ML-DFT-r2SCAN predicts that CoIr (No. 227) has a DOS spin polarization at E_F of -40 %.